Properties predicted by machine learning for possibly hypothetical materials.

- Co2Si/Si(110) Schottky junction, with interfacial Ti: ML-r2SCAN with HSE06 band edges (remark: this method failed a lab check) n-type Schottky barrier height 0.44 eV
- NiP/GaP(100) Schottky junction: ML-r2SCAN with HSE06 band edges (remark: this method failed a lab check) n-type Schottky barrier height 1.29 eV
- Ni2Si/F-terminated diamond(100) Schottky junction: ML-r2SCAN with HSE06 band edges (remark: this method failed a lab check) n-type Schottky barrier height 1.66 eV
- Hf3Ge2/AlN(0001) Schottky junction: ML-r2SCAN with HSE06 band edges (remark: this method failed a lab check) n-type Schottky barrier height 2.05 eV